Within ML-DFT (r2SCAN), MgCa$_2$SeS$_2$ in No. 156 is found to have an average electron effective mass of 0.49 m_e. Ge2H3Cd2N3O5S in C2/c was studied in ML-r2SCAN+rVV10, where its average electron effective mass equals 0.42 m_e.